Approximate values from a learned model (not first-principles results)

Crystal & Functional & Remark & Work of separation [J/m²] \\
\hline
Fm-3m HfC(100) on Fm-3m Pd(111) & ML-r2SCAN+rVV10 & this method failed a lab check & 3.19 \\
film of Xe (110) on TiPtGe (110) & ML-r2SCAN+rVV10 & this method failed a lab check & 0.24 \\
P-62m CaAgP(10-10) on P4/mmm NiIr(112) & ML-r2SCAN+rVV10 & this method failed a lab check & 3.24 \\
film of CaAg (001) on NdSF (001) & ML-r2SCAN+rVV10 & this method failed a lab check & 1.05 \\
film of Cu$_3$Al (001) on TiTe$_2$ (0001), lattice match 2 & ML-r2SCAN+rVV10 & this method failed a lab check & 0.85 \\
Ia-3 Y2O3(110) on Pnma Na2S5(011) & ML-r2SCAN+rVV10 & this method failed a lab check & 0.63 \\
Pmc21 InGaN2(100) [wurtzite (11-20)] on Fddd InOF(011) & ML-r2SCAN+rVV10 & this method failed a lab check & 1.77 \\
C2/m TiO(20-1) on P21/c MoO2(010) & ML-r2SCAN+rVV10 & this method failed a lab check & 3.09 \\
film of CaF$_2$ (110) on TiTe$_2$ (0001) & ML-r2SCAN+rVV10 & this method failed a lab check & 0.29 \\
Im-3m Fe(110) on P21/m MoTe2(001) & ML-r2SCAN+rVV10 & this method failed a lab check & 1.58 \\
film of hexagonal NbN (10-10) on As$_2$O$_5$ (100) & ML-r2SCAN+rVV10 & this method failed a lab check & 1.07 \\
film of YbIn (100) on triclinic HfZrO$_4$ (110) [baddeleyite (110)] & ML-r2SCAN+rVV10 & this method failed a lab check & 1.88 \\
P212121 KAs(001) on P63/mmc WSe2(0001) & ML-r2SCAN+rVV10 & this method failed a lab check & 0.30 \\
film of LiPb (10-11) on cubic ZnS (110) & ML-r2SCAN+rVV10 & this method failed a lab check & 0.72 \\
film of Ba$_2$BiSbO$_6$ (01-12) on InN (11-20) & ML-r2SCAN+rVV10 & this method failed a lab check & 1.28 \\
film of WSe$_2$ (0001) on hexagonal ZnS (10-10) & ML-r2SCAN+rVV10 & this method failed a lab check & 0.29 \\
film of Na (100) on SrHfO$_3$ (010) & ML-r2SCAN+rVV10 & this method failed a lab check & 0.86 \\
film of TiN (100) on BaS$_3$ (001), lattice match 2 & ML-r2SCAN+rVV10 & this method failed a lab check & 0.86 \\
film of Ca$_3$WO$_6$ (10-1) on GeAsSe (001) & ML-r2SCAN+rVV10 & this method failed a lab check & 0.42 \\
film of RbYS$_2$ (0001) on Bi$_2$Se$_3$ (0001) & ML-r2SCAN+rVV10 & this method failed a lab check & 0.26 \\
film of TaAs (001) on SnSe (010) (Cmcm) & ML-r2SCAN+rVV10 & this method failed a lab check & 2.49 \\
film of BaSe$_3$ (001) on CsF (110), lattice match 2 & ML-r2SCAN+rVV10 & this method failed a lab check & 0.19 \\
film of PtCoO$_2$ (01-12) on GaAs (100) & ML-r2SCAN+rVV10 & this method failed a lab check & 1.38 \\
film of Co$_2$Si (001) on c-BN (111)B, lattice match 2 & ML-r2SCAN+rVV10 & this method failed a lab check & 2.91 \\
Cmcm SrSn(001) on P63/mmc V2AlC(0001), fit 2 & ML-r2SCAN+rVV10 & this method failed a lab check & 2.36 \\
Fm-3m ScSe(100) on F-43m LiAlSi(100) & ML-r2SCAN+rVV10 & this method failed a lab check & 1.16 \\
film of HoMg (110) on Tm$_2$O$_3$ (110) & ML-r2SCAN+rVV10 & this method failed a lab check & 1.78 \\
film of bcc W (110) on MgBr$_2$ (0001) & ML-r2SCAN+rVV10 & this method failed a lab check & 0.31 \\
film of PbSe (110) on CdGeAs$_2$ (110) & ML-r2SCAN+rVV10 & this method failed a lab check & 0.77 \\
F-43m TiNiSn(110) on I4/mmm Ba2ZrO4(001) & ML-r2SCAN+rVV10 & this method failed a lab check & 1.24 \\
film of SmSI (0001) on BaO (100) & ML-r2SCAN+rVV10 & this method failed a lab check & 0.26 \\
F-43m SiGe(110) on Cmc21 MoP2(010), fit 2 & ML-r2SCAN+rVV10 & this method failed a lab check & 1.73 \\